{"compound": "Ag2Ga2TeSe3", "space_group": "No. 5", "method": "ML-r²SCAN+rVV10", "formation energy per atom [eV atom⁻¹]": -0.44}
{"compound": "CsZnScTe3", "space_group": "No. 63", "method": "ML-r²SCAN+rVV10 and PBEsol+U", "high-frequency dielectric constant": 7.76}
{"compound": "Ba6TeSn2(331) surface", "space_group": "No. 225", "method": "ML-r²SCAN+rVV10", "E_vac − E_F [eV]": 2.32}
{"compound": "TiIrO2", "space_group": "No. 4", "method": "ML-r²SCAN+U+rVV10", "formation energy per atom [eV atom⁻¹]": -2.16}
{"compound": "NbIr3/ZnS(110) Schottky junction", "method": "ML-DFT-r2SCAN", "specific interface energy γ_i [J/m2]": 1.67}
{"compound": "CaGd2V4O11", "space_group": "No. 11", "method": "ML-DFT-HSE06", "estimated band-gap energy [eV]": 1.72}
{"compound": "Al9Zn5Ni8Pt2Au12", "space_group": "No. 6", "method": "ML-DFT-r2SCAN", "formation energy per atom [eV atom⁻¹]": -0.41}
{"compound": "bilayer Zr2AsBr2", "method": "ML-r²SCAN+rVV10", "remark": "this method failed a lab check", "ideal work of separation [J/m2]": 0.272}
{"compound": "junction between InGaP (31.25% In) and Al0.8125Ga0.1875As0.4375Sb0.5625 on GaSb(001)", "method": "ML-HSE06 with spin–orbit coupling", "remark": "this method failed a lab check", "valence band offset E_v(In0.3125Ga0.6875P) − E_v(Al0.8125Ga0.1875As0.4375Sb0.5625) [eV]": -0.07}
{"compound": "amorphous Si24Ge15Se61", "method": "an ML model of a learned potential", "specific mass [g cm⁻³]": 3.53}
{"compound": "In3P2O6", "space_group": "No. 12", "method": "ML-r²SCAN+rVV10", "G [GPa]": 16.6}
{"compound": "NiAu3(111) surface", "space_group": "No. 221", "method": "ML-RPBE", "ΔE_C (RPBE) [eV]": 3.17}
{"compound": "Lu3Au3Sb4", "space_group": "No. 186", "method": "ML-DFT-r2SCAN", "formation energy per atom [eV atom⁻¹]": -0.77}
{"compound": "GaAs channel with an a-AlNbO4 dielectric", "method": "ML-r²SCAN with hybrid band edges", "remark": "a learned potential made the glass; this method failed a lab check", "conduction band offset E_c(AlNbO4) − E_c(GaAs) [eV]": 1.06}
{"compound": "amorphous Al76Ti15B9 oxide", "method": "ML-r²SCAN+rVV10", "remark": "a learned potential made the glass", "ΔE_f [eV atom⁻¹]": -3.17}
{"compound": "C14H20CoN10O8", "space_group": "P-1", "system": "C on N's site", "method": "ML-DFT-HSE06", "remark": "further charges may be stable", "(1-/0) CTL above the VBM [eV]": 2.05}
{"compound": "orthorhombic YSi(111)/body-centered cubic Ag3PO4(100) interface", "method": "ML-r²SCAN+rVV10", "remark": "this method failed a lab check", "work of separation W_sep [J/m2]": 2.69}
{"compound": "KAuIn2S4", "space_group": "No. 163", "system": "gold-on-indium antisite defect", "method": "ML-DFT-HSE06", "remark": "further charges may be stable", "(0/1+) CTL above the VBM [eV]": 0.24}
{"compound": "Sr6Sn2NH", "space_group": "Fm-3m", "method": "ML-DFT-r2SCAN", "hole effective mass m_h* [m_e]": 0.218}
{"compound": "Ac4Cu3WO12", "space_group": "R-3c", "method": "ML-r²SCAN+U and HSE06", "high-frequency dielectric constant": 4.67}
{"compound": "melt-quenched amorphous Nb20.5Hf4.6Al4Zr1.5O69.4", "method": "ML-r²SCAN+rVV10", "remark": "a learned potential made the glass", "E [GPa]": 85}
{"compound": "melt-quenched amorphous Nb26.45Y1.74Ta0.87O70.93", "method": "ML-r²SCAN+rVV10", "remark": "a learned potential made the glass", "ΔE_f [eV atom⁻¹]": -2.91}
{"compound": "Gd4Bi2O", "space_group": "No. 59", "method": "ML-r²SCAN+rVV10", "formation energy per atom [eV atom⁻¹]": -1.52}
{"compound": "FePb2F6", "space_group": "P21/c", "method": "ML-DFT-HSE06", "estimated band-gap energy [eV]": 3.60}